Within ML-r2SCAN+rVV10 with HSE06 band edges, a HoTl (110)/SrTiO$_3$ (100) Schottky contact (remark: this method failed a lab check; 4f levels left out) is found to have an electron barrier of 0.08 eV. La2PdZnO6 (space group P21/m) was studied in ML-DFT-HSE06, where its formation energy equals -2.21 eV per atom.